# Approximate values from a learned model for possibly hypothetical materials

ML-DFT-r2SCAN run on Y5Al2ZnGa5Rh4 (C2/m) finished: estimated Eg = 0.00 eV
ML-r²SCAN+U+rVV10 run on nickel diiodide (R-3m) (remark: without LO-TO splitting) finished: top zone-centre optical mode = 190 cm-1
ML-DFT-r2SCAN run on omega-phase titanium, dilute limit of Al doping finished: heat of solution with respect to the pure elemental solute = -0.91 eV
ML-r²SCAN and r²SCAN+rVV10 run on K3NdSBr4 (P-3m1) finished: clamped-ion dielectric permittivity ε(∞) = 2.97
ML-DD-RSH-CAM run on ordered Mg0.5Zn0.5S (P3m1), point defect Co(Zn) (remark: further charges may be stable) finished: charge-state transition level (0/−1) referenced to the VBM = 3.94 eV
ML-DFT-HSE06 run on InScO3 (Pnma), point defect K(In) (remark: further charges may be stable) finished: charge-state transition level (0/−1) referenced to the VBM = 1.03 eV
ML-r²SCAN with HSE06 band edges run on Zr2Si/Ga2AsP(001) Schottky junction (remark: this method failed a lab check) finished: Ec − EF at the interface = 0.93 eV
ML-DFT-r2SCAN run on Ge0.78Si0.15W0.07O2.07 glass (remark: a learned potential made the glass) finished: static dielectric constant ε0 = 5.51